{"compound": "La6Ga2BCl", "space_group": "Fm-3m", "method": "ML-HSEsol", "predicted band-gap energy [eV]": 0.0}
{"compound": "Ga3Sn(NH3)6(SN)6·2H2O", "space_group": "P-1", "method": "ML-hybrid DFT (HSE06)", "predicted band-gap energy [eV]": 2.2}